Estimates for ideal, clean interfaces

| formula | functional | work of separation W_sep [J/m2] |
|---|---|---|
| NaAlF4(010)/K2PtS2(001) | surrogate r2SCAN+rVV10 | 0.4 |